Surrogate-model predictions

formula	functional	remark	interfacial work of separation [J/m2]
Ag(100) (Fm-3m) on a LiTa₃O₈(110) (C2/c) substrate	ML-r²SCAN+rVV10	this method failed a lab check: work of separation	0.57
Ca₃BN₃(110) (P4/mmm) on a SiO₂(101) (P4₁2₁2) substrate	ML-r²SCAN+rVV10	-	2.88